B5Mg2Pt (space group R-3m), (0001) face by ML-r²SCAN → surface energy per unit area 1.4 J m⁻²
Ba-doped Cu at 450 K by ML-r²SCAN → ΔG_seg (bulk → GB) -2.3 eV
double-layer TaSe by ML-r2SCAN+rVV10 (remark: this method failed a lab check) → work of adhesion 0.50 J m⁻²
a-In0.6Al0.4O1.5/3C-SiC insulator-semiconductor interface by ML-r2SCAN with hybrid band edges (remark: a learned potential made the glass; this method failed a lab check) → Ec(insulator) - Ec(semiconductor) -0.4 eV